Compound & Space group & Method & gap to the next-higher conduction band [eV] \\
\hline
C8H6CoAs3 & P21/c & ML-r2SCAN+rVV10 & 0.00 \\
Rb2SrBeH6 & C2/m & ML-DFT (r2SCAN) & 0.66 \\
Ag5BiTe4 & Pmmn & ML-r2SCAN+rVV10 & 0.21 \\
NaAg2InCl6 & R3 & ML-r2SCAN+rVV10 & 1.92 \\
P8H15Bi3Co & P-1 & ML-r2SCAN+rVV10 & 0.22 \\
Ag10Si3S11 & P-1 & ML-DFT (r2SCAN) & 0.84 \\
TlMnScBr6 & P312 & ML-r2SCAN+rVV10 & 0.03 \\
K2LiCaBr5 & Cmc21 & ML-r2SCAN+rVV10 & 0.16 \\
LuAl7Ta16O48 & Fmmm & ML-DFT (r2SCAN) & 0.06 \\
BeGdCuSe3 & Cmcm & ML-r2SCAN+rVV10 & 0.08 \\
TiC2N6H12F6 & C2/m & ML-r2SCAN+rVV10 & 0.02 \\
CsDy(SO4)2 & Pnna & ML-DFT (r2SCAN) & 0.02 \\
Li2BaGeTe4 & I-42m & ML-r2SCAN+rVV10 & 2.43 \\
K2Rb2Ca3H10 & I4/mmm & ML-DFT (r2SCAN) & 0.18 \\
Li2LaInCl6 & R3 & ML-r2SCAN+rVV10 & 0.07 \\
NaPaBe3Sn3N8 & Pna21 & ML-DFT (r2SCAN) & 0.39 \\